Surrogate-model predictions

formula & functional & remark & work of separation [J/m²] \\
\hline
Fm$\bar{3}$m ScB$_{12}$ (111)/R$\bar{3}$c Ga$_2$O$_3$ (0001) & ML-estimated r²SCAN+rVV10 & this method failed a lab check: work of separation & 2.05 \\
Pnnm Zr$_2$Se (100)/I4/mmm HfH$_2$ (101) & ML-estimated r²SCAN+rVV10 & - & 1.78 \\